ML-r2SCAN and r2SCAN+rVV10 predicts that robinsonite (Pb4Sb6S13) has a high-frequency dielectric constant of 11.3.
ML-r2SCAN+U and HSE06 gives ScIn2FeO6 in R3 a high-frequency dielectric constant of 4.48.
ML-HSE06 hybrid DFT gives Y2CoAsO7 in I212121 a high-frequency dielectric constant of 4.33.
ML-r2SCAN+U and HSE06 gives CuCrTiO4 in #157 a high-frequency dielectric constant of 5.95.
ML-HSE06 hybrid DFT gives NiGe(PO4)2 in #11 a high-frequency dielectric constant of 2.94.
ML-HSE06 hybrid DFT predicts that Fr3SnSe3 in C2/m has a high-frequency dielectric constant of 4.28.
ML-HSE06 hybrid DFT gives Ba8Mn8O23 in #38 a high-frequency dielectric constant of 4.53.
ML-r2SCAN and HSE06 predicts that Cr2CuBS5 in F-43m has a high-frequency dielectric constant of 8.7.
ML-HSE06 hybrid DFT predicts that MoH12WC16N4O10 in #2 has a high-frequency dielectric constant of 3.12.
ML-r2SCAN meta-GGA predicts that Sr3NbVCdWO12 in #19 has a r2SCAN electronic dielectric constant of 4.19.
ML-r2SCAN meta-GGA predicts that Ba2SrWO6 in #12 has a high-frequency dielectric constant of 4.12.
ML-HSE06 hybrid DFT gives RbBaF3 in #221 a high-frequency dielectric constant of 1.96.
ML-r2SCAN and r2SCAN+rVV10 gives K8Ag4Sn3Se12 in C2221 a high-frequency dielectric constant of 5.18.
ML-HSE06 hybrid DFT gives rubidium tetrafluoroborate (RbBF4) in #157 a high-frequency dielectric constant of 1.86.
ML-HSE06 hybrid DFT predicts that Rb4NpPu3O8 in #166 has a high-frequency dielectric constant of 4.45.
ML-HSE06 hybrid DFT predicts that Mg3O2Se in #36 has a high-frequency dielectric constant of 3.49.